These notes report only estimates from a machine-learned model of what the named methods would give, not calculations or measurements. Some random noise has been added.

Within the ML-estimated HSE06 approximation, the pair binding strength (energy by which the neutral pair lies below its separate neutral constituents) for Zr occupying one Zn site paired with interstitial F at nearest-neighbour distance in crystalline InGaZnO4, with Ga and Zn ordered in rows takes the value 3.9 eV.
The work of adhesion (energy per area to part the interface into relaxed surfaces, leaving the impurity where the energy is lower) for rutile-type IrO2(101) covered first with H impurities at 1.2e15 cm⁻² and then with Ag(001) (remark: this method has passed no lab check, and failed one on pairs that react), according to ML-estimated r2SCAN+rVV10, is 1.0 J/m².
ML-estimated r2SCAN predicts the best-site segregation energy for the Sc_i defect at the plane of contact between C49-TiSi2 and Ge(111) (remark: an idealized interface) to be -1.44 eV.
Modelling interstitial vanadium paired with the As monovacancy at nearest-neighbour distance in InGaAs2 with ML-estimated HSE06, one finds that the binding energy (energy released when two neutral defects form a neutral pair) is 2.1 eV.
Density functional theory with ML-estimated r2SCAN puts the work of separation (relaxed separated slabs minus the joined interface, per unit area, with the impurity on its preferred side) for the CuAu(101)/C40-type TaSi2(11-21) boundary decorated with a sheet density of 7.8e14 Cl atoms per cm² (remark: not checked against measurements) at about 0.14 J/m².
Density functional theory with ML-estimated r2SCAN puts the interfacial segregation energy for an interstitial Ni atom at the interface of Ge(001) with an overlayer of Ti2Cu3 (relaxed from COD 1525232) (remark: an idealized interface) at about -1.9 eV.
The predicted dopant segregation energy (positive if the dopant prefers the semiconductor interior to every interface site) for B substituting for Si at the junction of TaRh3 and SiGe(001) (remark: an idealized interface), using ML-estimated r2SCAN, is -0.4 eV.
The best-site segregation energy (interface minus semiconductor interior) obtained with ML-estimated r2SCAN for a single Al atom replacing Si at the boundary between Si(001) and a film of amorphous Y0.8Al0.2O1.5 (remark: an idealized interface; a learned potential made the glass) is -0.42 eV.
With ML-estimated r2SCAN+rVV10, the interfacial work of separation (both surfaces relaxed, impurity retained by the one that binds it more strongly) for Mg(0001) in contact with rock salt-type LiF(110) across an interface containing H at an areal density of 11.5 nm^-2 (remark: this method failed a lab check: a work of adhesion's change between two substrates) is about 0.7 J/m².
Turning to one N atom in place of a host Ge atom at the interface between CuZn and Ge(001) (remark: an idealized interface), the ML-estimated r2SCAN interface segregation energy (referenced to the dopant inside the semiconductor, negative if the best interface site attracts it) amounts to -1.0 eV.
Question: For a defect pair in CeO2 (Fm-3m) with the Sr_Ce substitutional defect next to C on the O sublattice, what is the neutral complex binding energy in ML-estimated HSE06? Answer: -0.2 eV.
Note that the ML-estimated r2SCAN interface segregation energy (referenced to the dopant inside the semiconductor, negative if the best interface site attracts it) for the Al_i defect at the buried interface of Mg-covered Si(111) (remark: an idealized interface) is -1.5 eV.
For a system consisting of the Mg-on-Si substitution at the plane of contact between In and Si(110) (remark: an idealized interface), the ML-estimated r2SCAN interfacial dopant segregation energy is -1.9 eV.
The table lists the ML-estimated r2SCAN segregation energy (energy change on moving the dopant from inside the semiconductor to its most stable interface site) for a single Ni interstitial where amorphous Zr0.7La0.3O1.85 meets Si(001) (remark: an idealized interface; a learned potential made the glass) as 0.2 eV.
For the nearest-neighbour configuration of substitutional vanadium on the Si site and the C_i defect in zircon, ZrSiO4, we find the ML-estimated HSE06 pair binding energy (neutral charge states, negative if unbound) to be about 3.88 eV.
Checked the ML-estimated r2SCAN segregation energy for S on a host lattice site where VSi2 (CrSi2 type) meets SiGe(001) (remark: an idealized interface) and got about -2.5 eV.
If you need the work of adhesion (energy per area to part the interface into relaxed surfaces, leaving the impurity where the energy is lower) for Ag(111)/ZrN(001) (rock salt structure) with H at a coverage of 1/2 ML between film and substrate (remark: not checked against measurements), ML-estimated r2SCAN gives 1.05 J/m².
